Compound; Symmetry; Theory; Result
Ba8P5Se; I-4; ML-r²SCAN+rVV10; unscreened intraband plasma energy 1.22 eV
Ca3Sc2O6; I4/mmm; ML-DFT-r2SCAN; conduction-band density-of-states effective mass 1.50 m0
TlAl2As3; Cc; ML-DFT-r2SCAN; linear birefringence 0.054
SrRh2Ga9; P6/mmm; ML-DFT-r2SCAN; average imaginary part of the interband relative permittivity (800–2500 nm) 24.2